Output of a DFT surrogate for real and hypothetical materials (not first-principles results)

When the actinium bismuth calcium oxide AcBiCa₂O₆ (space group #146) is calculated with ML-DFT (r2SCAN), the electron density of states mass is 0.7 m_e.